amorphous As73Sb5Si22
functional: ML-HSE06
remark: a learned potential made the glass
predicted electronic gap not counting tail states: 1.8 eV

amorphous GeOxNy (N/(N+O) = 0.27)
functional: ML-HSE06
remark: a learned potential made the glass
predicted E_gap (incl. tail states): 3.4 eV

amorphous Si0.41Sr0.25Al0.22Y0.12O1.58
functional: ML-HSE06
remark: a learned potential made the glass
predicted E_gap (incl. tail states): 5.5 eV

amorphous Ge19S69Sb12
functional: ML-r2SCAN+D3
remark: a learned potential made the glass
predicted electronic gap not counting tail states: 2.2 eV

amorphous Si0.58Sc0.42O1.79
functional: ML-r2SCAN
remark: a learned potential made the glass
predicted E_gap (incl. tail states): 4.3 eV

amorphous Si0.79La0.18Y0.03O1.895
functional: ML-HSE06
remark: a learned potential made the glass
predicted E_gap (incl. tail states): 5.9 eV

amorphous Ge26Se34Si23Te17
functional: ML-HSE06
remark: a learned potential made the glass
predicted electronic gap not counting tail states: 1.8 eV

amorphous Si0.66Y0.25Mg0.09O1.785
functional: ML-r2SCAN
remark: a learned potential made the glass
predicted E_gap (incl. tail states): 4.7 eV

amorphous Al77Si13Ta10 oxide
functional: ML-HSE06
remark: a learned potential made the glass
predicted E_gap (incl. tail states): 5.2 eV

amorphous Al11S66Te23
functional: ML-r2SCAN+D3
remark: a learned potential made the glass
predicted electronic gap not counting tail states: 1.3 eV

amorphous YOxNy (N/(N+O) = 0.27)
functional: ML-r2SCAN
remark: a learned potential made the glass
predicted E_gap (incl. tail states): 2.6 eV

amorphous Si0.65Sc0.18La0.17O1.825
functional: ML-r2SCAN
remark: a learned potential made the glass
predicted E_gap (incl. tail states): 4.4 eV